Surrogate-model predictions

[ML-r2SCAN+rVV10] HfGe2 (010)/Cu2SnTe3 (101) interface: work of separation W_sep = 1.4 J/m2
[ML-r2SCAN+rVV10] Fm-3m PbSe(111) on Pnma Cd2GeAs4(100): work of separation W_sep = 0.51 J/m2
[ML-r2SCAN+rVV10] monoclinic MoO2 (10-1)/Ta (111) interface: work of separation W_sep = 3.44 J/m2
[ML-r2SCAN+rVV10] P63/mmc LiO(10-12) on F-43m HoNiSb(110): work of separation W_sep = 3.31 J/m2
[ML-r2SCAN+rVV10] Y2BiO2 (103)/AgAlTe2 (101) interface (remark: this method failed a lab check: work of separation): work of separation W_sep = 0.6 J/m2
[ML-r2SCAN+rVV10] ThNi2 (0001)/Bi2Ir2O7 (111) interface: work of separation W_sep = 4.58 J/m2
[ML-r2SCAN+rVV10] LaCuO2 (01-12)/RbTmS2 (10-14) interface: work of separation W_sep = 0.92 J/m2
[ML-r2SCAN+rVV10] Cu3TaSe4 (100)/SrBr2 (001) interface: work of separation W_sep = 0.42 J/m2